amorphous tungsten-antimony-tellurium (15 at.% W, 28 at.% Sb and 57 at.% Te) was studied in ML-r²SCAN+rVV10 (remark: a learned potential made the glass), where its Young's modulus (Y) equals 26 GPa.
amorphous arsenic-antimony-tellurium-selenium (9 at.% As, 33 at.% Sb, 28 at.% Te and 30 at.% Se) was studied in ML-r²SCAN+rVV10 (remark: a learned potential made the glass), where its Young's modulus (Y) equals 20 GPa.